- Co3NbSe2 in P4mm: ML-r2SCAN+rVV10 predicted energy band gap 0.00 eV
- Ag2Cr3NbSe8 in Pmna: ML-HSE06 predicted energy band gap 0.05 eV